I-42d CuInTe2(103) on R-3m Ba2NF(0001); ML-r2SCAN+rVV10 (remark: this method failed a lab check); interfacial work of separation 0.85 J/m²
thoreaulite (SnTa₂O₆), Nb(Sn); ML-DD-RSH-CAM (remark: further charges may be stable); (0/-) CTL above the VBM 2.98 eV
amorphous Tb1O1.09N0.27 on InGaAs2; ML-r2SCAN with hybrid band edges (remark: a learned potential made the glass; this method failed a lab check; 4f levels left out); CBM of the insulator relative to the semiconductor 2.06 eV
Ga₂CrTeO₈ in Cmmm; ML-r2SCAN; bulk modulus B_0 218 GPa
AgBeGaSe₃ (silver beryllium gallium selenide) in Amm2; ML-r2SCAN+rVV10; predicted energy gap 0.89 eV
intermetallic Y₃Ni₂RuAl₃ in I-4m2, neutral Va(Y), at the Y-rich extreme; ML-r2SCAN; ΔE_f 3.17 eV
intermetallic Mn₃Sn in Pm-3n; ML-r2SCAN; average linear thermal expansion coefficient at room temperature 18.3 ×10⁻⁶ K⁻¹
Tb₂NbAlGe₂ (terbium niobium aluminum germanide) in I4/mmm; ML-r2SCAN; plasma frequency 3.27 eV
ZnSe/GaAsSb (6.25% Sb) interface on a (001) InP substrate; ML-HSE06+SOC (remark: this method failed a lab check); CBM of the second layer relative to the first layer -0.38 eV
CaScGeN3 in Cc; ML-r2SCAN; shear modulus 60 GPa
ZnCdTe (18.75% Zn)/HgCdTe (50% Hg) interface on a (001) CdTe substrate; ML-HSE06+SOC (remark: this method failed a lab check); VBM of the first layer relative to the second layer -0.23 eV
Ca-terminated CaTiO₃ (010) covered by Ce (001); ML-r2SCAN+rVV10 with HSE06 band edges; n-SBH 0.17 eV
amorphous Si₀.₄₈Ca₀.₃₇B₀.₁₅Ox; ML-r2SCAN+rVV10 (remark: a learned potential made the glass); modulus of elasticity in tension 64 GPa
amorphous Ge–As–S (19 at.% Ge, 33 at.% As and 48 at.% S); ML-r2SCAN+rVV10 (remark: a learned potential made the glass); modulus of elasticity in tension 20.2 GPa
amorphous Ta66Ba34 oxide; ML-r2SCAN with HSE06's shift (remark: a learned potential made the glass; this method failed a lab check); predicted Tauc gap 5.04 eV
intermetallic La₂Ir₂Sn in Ibam; ML-PBEsol; shear modulus 23.8 GPa